compound	functional	remark	Schottky barrier Φ_n [eV]
monolayer MoTe2 on ZrN(100)	ML-r²SCAN+rVV10 with HSE06 band edges	this method failed a lab check	0.4